formula	symmetry	case	functional	remark	result
Sc$_3$ZrGe$_2$C$_2$	R$\bar{3}$m, no. 166	-	ML-DFT (r2SCAN)	-	estimated bandgap 0.0 eV
amorphous Ta-Si-O-N (cation ratio Ta:Si = 61:39, N/(N+O) = 0.5)	-	-	ML-r²SCAN+rVV10	a learned potential made the glass	gravimetric density 6.9 g/cm3
AlAsP (P fraction 0.125)/InGaAs (In fraction 0.1875) interface, pseudomorphic on Al$_{0.8125}$Ga$_{0.1875}$P(001)	-	-	ML-HSE06 + spin-orbit coupling	this method failed a lab check	valence band lineup (first layer measured from the second layer) -0.8 eV
I-42d MgSiAs2(101) on Pm-3m BaZrO3(100)	-	-	ML-r²SCAN+rVV10 with HSE06 band edges	-	valence band lineup (film measured from the substrate) 2.7 eV
Hf$_2$Pd$_4$Ni$_9$	Cmmm, no. 65	(0 1 0) face	ML-RPBE	-	RPBE-calculated hydrogen adsorption energy ΔE_H* -0.3 eV
ML α-In$_2$Se$_3$ (tetrahedral In down) contacted by HfTe$_2$	-	-	ML-r²SCAN+rVV10 with HSE06 band edges	this method failed a lab check	n-SBH 0.9 eV
3C-SiC(110) covered by WRh$_3$	-	-	ML-r²SCAN with HSE06 band edges	this method failed a lab check	n-SBH 0.7 eV
NaBaSnRuO$_6$	F$\bar{4}$3m, no. 216	-	ML-DFT (r2SCAN)	-	estimated bandgap 0.7 eV
Li$_{16}$Hf$_8$Ti$_3$VS$_{18}$Br$_6$	P2$_1$/m, no. 11	-	ML-DFT (r2SCAN)	-	Drude plasma frequency 1.1 eV
La$_2$MoO$_6$	P2$_1$2$_1$2$_1$, no. 19	-	ML-r²SCAN, quasi-harmonic to first order	-	α$_V$/3 at 300 K (r2SCAN) 10 10⁻⁶/K
BGGS (BaGa$_2$GeS$_6$)	C2/c, no. 15	N$_{\mathrm{S}}$ center	ML-hybrid DFT (HSE06)	further charges may be stable	acceptor ionization energy (0/−) 0.8 eV
Tl2MnTeO6	P-31c	-	ML-r²SCAN+U+rVV10	-	electron effective mass 1.7 m_0
Ti$_2$ON	R$\bar{3}$m, no. 166	-	ML-DFT (PBEsol)	-	intrinsic resistivity at 300 K 29 μΩ·cm
Ca$_4$Ru$_7$Ge$_6$	Im$\bar{3}$m, no. 229	-	ML-DFT (r2SCAN)	-	ΔH$_f$ -0.4 eV/atom
ordered TiTe$_{0.5}$Se$_{0.5}$	P6$_3$/mmc, no. 194	-	ML-DFT (r2SCAN)	-	Drude plasma frequency 2.1 eV
Sn3GeTe4	R3m	(11-20) surface	ML-RPBE	-	RPBE-calculated oxygen adsorption energy ΔE_O* 1.3 eV
Ca3Nd2In2	Pbcm	In and Nd on each other's sites, charge: 0	ML-DFT (r2SCAN)	-	swap energy ΔE$_{swap}$ for two nearby atoms 1.3 eV
zincospiroffite (Zn$_2$Te$_3$O$_8$)	-	Sb$_{\mathrm{Te}}$ center	ML-r²SCAN with HSE06 band edges	further charges may be stable	acceptor ionization energy (0/−) 1.6 eV
SrHfO3/LaSc0.75Lu0.25O3 on SrHf0.25Ti0.75O3(001)	-	-	an ML model of a dielectric-dependent hybrid + spin-orbit coupling	this method failed a lab check	conduction band lineup (second layer measured from the first layer) 0.5 eV
ML SnS$_2$ contacted by Pt(111)	-	-	ML-r²SCAN+rVV10	-	unrelaxed work of adhesion 1.7 J/m2
V$_2$RuGa	F$\bar{4}$3m, no. 216	(3 3 1) face	ML-DFT (r2SCAN)	-	work function 4.3 eV
SrTe$_3$O$_8$	P4$_2$/m, no. 84	H$_{\mathrm{i}}$ center, in the growth that favours it most	ML-r²SCAN with HSE06 band edges	further charges may be stable	midgap formation energy 0.5 eV
LaCu$_2$Zn$_4$	P4$_2$/mnm, no. 136	-	ML-DFT (r2SCAN)	-	ΔH$_f$ -0.3 eV/atom
Lu$_2$Ti$_2$O$_7$(100) on an AlN(11$\bar{2}$0) substrate	-	-	ML-r²SCAN+rVV10	this method failed a lab check	work per unit area to separate the interface into two free surfaces 1.7 J/m2
B-doped hcp-Co at 800 K	-	-	ML-DFT (r2SCAN)	-	free energy of grain boundary segregation -1.3 eV
ScInTe$_3$	Cmc2$_1$, no. 36	Br$_{\mathrm{Te}}$ center	ML-hybrid DFT (HSE06)	further charges may be stable	E(+/0) - E$_{VBM}$ 0.9 eV
K$_2$Ni$_3$Se$_3$	P4/nmm, no. 129	-	ML-r²SCAN+rVV10	-	bulk modulus B$_0$ 39 GPa
ordered CdTe$_{0.875}$Se$_{0.125}$	F$\bar{4}$3m, no. 216	(2 1 0) face	ML-r²SCAN+rVV10	-	specific surface energy 0.5 J/m2
Hf2Ti4N5	C2/m	-	ML-DFT (r2SCAN)	-	estimated bandgap 0.0 eV
RuMo$_2$Se$_4$	P$\bar{1}$, no. 2	H$_{\mathrm{i}}$ center	ML-r²SCAN with HSE06 band edges	further charges may be stable	E(+/0) - E$_{VBM}$ 0.9 eV
P41212 SiO2(100) on I4/mcm RbInTe2(211)	-	-	ML-r²SCAN+rVV10	this method failed a lab check	work per unit area to separate the interface into two free surfaces 1.4 J/m2
amorphous Si–Te–S (16 at.% Si, 51 at.% Te and 33 at.% S)	-	-	ML-DFT (r2SCAN)	a learned potential made the glass	static relative permittivity 17